Learned estimates of DFT results for known or invented materials.

We ran ML-r²SCAN on Li$_{6}$TaV$_{2}$Ag$_{3}$Se$_{12}$ (space group P$\bar{4}$2m) and found that its CBM effective mass is 5.5 m0.